At the ML-r2SCAN level, a neutral vacancy on the antimony sublattice (V_Sb) in monoclinic Ag2Co6La3Sb3P (Cm) (μ_Sb at the Sb-rich limit) shows an E_f of 2.90 eV.
At the ML-r2SCAN level, SrPd8 (I4/mmm) shows a predicted energy band gap of 0.00 eV.
At the ML-r2SCAN level, Nb and Sr on each other's sites in Sr7Nb6O21 (R-3) (charge: 0) shows a formation energy of a close antisite pair of 3.89 eV.
At the ML-r2SCAN level, amorphous Al0.93Ti0.07O1.535 (remark: a learned potential made the glass) shows a predicted bandgap energy with band tails included of 3.22 eV.
According to ML-r2SCAN, Sn and Ba on each other's sites in Ba3Sn2O7 (Cmcm) (charge: 0) has a formation energy of a close antisite pair of 4.52 eV.
According to ML-r2SCAN, tetragonal In2PtSe5 (I41/amd) has an effective mass of holes of 1.08 m_0.
According to ML-r²SCAN+rVV10, BaPdCl6 (R-3m) has a CBM effective mass of 0.71 m_0.
At the ML-r2SCAN level, orthorhombic Pd9Ag23Zn28Hf (Pmna) shows an incompressibility of 117 GPa.
At the ML-r2SCAN level, rhombohedral Rb7Si2O10N (R3) shows a formation energy from the elements of -1.90 eV atom⁻¹.
At the ML-r2SCAN level, Mg2Ti4MnAlFeMo (Amm2) shows an incompressibility of 98 GPa.
At the ML-r2SCAN level, tetragonal IrOs3Si4 (P4/mnc) shows a plasma energy of 4.45 eV.
At the ML-r²SCAN on a learned potential's paths level, interstitial sulfur diffusion in monoclinic Zn9Ti2K8S17 (P2/c) (path: the easiest) shows a migration barrier of 0.77 eV.
According to ML-r2SCAN, monoclinic BiAg3F6 (P21/c) has an electronic dielectric permittivity ε_el (r2SCAN meta-GGA) of 3.30.
According to ML-r²SCAN with HSE06 band edges, titanium incorporated on the germanium sublattice (Ti_Ge) in orthorhombic MgCaGe (Pnma) (at the defect's most favorable μ limit) (remark: further charges may be stable) has an E_form (E_F at midgap) of 1.99 eV.
At the ML-r2SCAN level, Rh on β-Ga2O3(100) shows an interfacial energy of 2.51 J/m^2.
According to ML-r²SCAN+rVV10 with HSE06 band edges, NbAs2(001) on a RuGa2(111) substrate, lattice match 2 (remark: this method failed a lab check) has a barrier height Φ_Bn of 0.80 eV.
At the ML-r²SCAN with HSE06's shift level, amorphous Hf0.28W0.26Nb0.25Zr0.21O2.385 (remark: a learned potential made the glass; this method failed a lab check) shows a predicted optical band gap (Tauc) of 4.17 eV.
According to ML-r²SCAN+rVV10, single-layer ZrS3/Ag(111) has a W_ad (unrelaxed) of 0.69 J/m^2.
According to ML-r²SCAN with HSE06 band edges, Lu3Si5/AlGaAs2(110) (remark: this method failed a lab check) has a barrier height Φ_Bn of 0.84 eV.
At the ML-r²SCAN+rVV10 level, HfSe3(001) deposited on La2Hf2O7(110) (remark: this method failed a lab check) shows a separation work of 0.30 J/m^2.
At the ML-r²SCAN+rVV10 level, RuO2(101) (rutile type) covered by Pb(111) (remark: this method failed a lab check) shows an ideal work of separation (W_sep) of 1.19 J/m^2.
According to ML-r2SCAN, BaYScZnCu4 (F-43m) has an incompressibility of 64 GPa.
According to ML-r2SCAN, FrRb2F3 (Immm) has an effective mass of holes of 2.36 m_0.
According to ML-r2SCAN, hexagonal ZrLaB4 (0001) (P6/mmm) has an E_vac − E_F of 2.72 eV.